Formula, Symmetry, System, Functional, Remark, Result
NpN, R-3m, -, ML-r2SCAN+rVV10, -, saturation magnetic polarisation Js 1.132 T
Ti6Cr3GeN8, "P-4m2, tetragonal", -, ML-r²SCAN, -, V/N 9.97 A^3/atom
manganese aluminum, "P4/mmm, tetragonal", -, ML-r²SCAN, -, maximum on-site magnetic moment 3.17 Bohr magnetons
RaPtMoO6, "P312, trigonal", -, ML-r2SCAN shifted to the HSE06 gap, -, birefringence Δn at long wavelengths 0.257
silicon monoselenide, "C2, monoclinic", -, ML-r2SCAN+rVV10, -, E 33.9 GPa
TaIrAg, "Cmcm, orthorhombic", -, ML-r²SCAN, -, formation energy per atom including spin-orbit coupling -0.30 eV atom⁻¹
ScPd2Sn2, "Pmmn, orthorhombic", -, ML-r²SCAN, -, smallest eigenvalue of the unscreened plasma frequency tensor 2.37 eV
Rb2K3IO6, "C2/m, monoclinic", -, ML-HSE06, -, predicted minimum direct energy gap 3.60 eV
Ba5InMg6, "Immm, orthorhombic", -, ML-r²SCAN, -, ε2 at 633 nm 14.4
OsGa, "Pm-3m, cubic", (111) surface plane, ML-r²SCAN, -, half the trace of the surface stress tensor (tensile positive) 2.76 N/m
Ba2HfO4, "I4/mmm, tetragonal", "Cl_O, defect formation energy minimized over growth conditions", ML-r2SCAN with HSE06 band edges, further charges may be stable, defect formation energy at the valence band maximum (q = +1) -2.31 eV
S12H13ClO4, "P2_1, monoclinic", -, ML-HSE06, -, predicted band gap including spin-orbit coupling 3.84 eV